Machine-learning estimates, not calculations

Within estimated r2SCAN+rVV10, NbC (110) covered by Pt (111) (remark: this method has passed no lab check, and failed one on pairs that react) is found to have a work of separation of 4.43 J/m2.